{"compound": "GeTe3O8", "space_group": "Ia-3", "system": "Ge-on-Te antisite (Ge_Te), in the growth that favours it most", "method": "ML-r2SCAN with HSE06 band edges", "remark": "further charges may be stable", "formation energy with the Fermi level at midgap [eV]": 2.69}
{"compound": "Ru3Ti on amorphous HfO2 with 7 O/nm² between them", "method": "ML-r2SCAN", "remark": "a learned potential made the glass", "work of separation with slabs frozen at the interface geometry [J/m^2]": 3.25}
{"compound": "Ca4TiSn3O12", "space_group": "P-1", "method": "ML-r2SCAN", "me* [m0]": 1.41}
{"compound": "InP–AlSb0.375As0.625 heterointerface, (001) orientation, at the in-plane lattice constant of In0.375Ga0.625As", "method": "ML-HSE06 + SOC", "remark": "this method failed a lab check", "conduction-band offset (AlAs0.625Sb0.375 minus InP) [eV]": 0.51}
{"compound": "C11H8Br2Sb2OZn", "space_group": "C2/c", "method": "ML-r2SCAN+rVV10", "hole eff. mass [m0]": 3.6}
{"compound": "Co2(OH)3Cl (dicobalt chloride trihydroxide)", "space_group": "C2/m", "method": "ML-HSE06", "electronic part of the relative permittivity (εel)": 3.02}
{"compound": "CaLa(AsO4)Cl2", "space_group": "P-1", "method": "ML-r2SCAN+rVV10", "modulus of elasticity in shear [GPa]": 26.5}
{"compound": "NaZn4P3", "space_group": "R-3m", "method": "ML-r2SCAN", "hole eff. mass [m0]": 0.59}
{"compound": "Al0.875In0.125N–Zn0.75Cd0.25O heterointerface, (0001) orientation, at the in-plane lattice constant of In0.25Al0.75N", "method": "ML-HSE06 + SOC", "remark": "this method failed a lab check", "valence-band offset (In0.125Al0.875N minus Cd0.25Zn0.75O) [eV]": -0.60}
{"compound": "InAl2As3", "space_group": "Cc", "system": "As vacancy (V_As)", "method": "ML-HSE06", "remark": "further charges may be stable", "donor level (+1/0) above Ev [eV]": 1.01}
{"compound": "D8m Cr5Si3", "system": "(411) facet", "method": "ML-PBEsol", "work function Φ [eV]": 4.62}
{"compound": "Nb(110) on top of LaPO4(010)", "method": "ML-r2SCAN+rVV10 with HSE06 band edges", "n-type Schottky barrier [eV]": 2.78}
{"compound": "La3Pt4Au2", "space_group": "C2/m", "method": "ML-r2SCAN", "intraband plasma frequency [eV]": 3.33}
{"compound": "Cd0.5625Zn0.4375Se–Al0.3125In0.6875As heterointerface, (001) orientation, at the in-plane lattice constant of InP", "method": "ML-HSE06 + SOC", "remark": "this method failed a lab check", "valence-band offset (Zn0.4375Cd0.5625Se minus In0.6875Al0.3125As) [eV]": -0.73}
{"compound": "ZnBe3Se4", "space_group": "P-43m", "system": "temperature: 300", "method": "ML-r2SCAN+rVV10", "Tr(κL)/3 of the isotopically pure material at room temperature (BTE, r2SCAN functional) [W m-1 K-1]": 36}
{"compound": "Hf3Sn2GeO12", "space_group": "I4_1/amd", "method": "ML-r2SCAN and r2SCAN+rVV10", "electronic part of the relative permittivity (εel)": 4.15}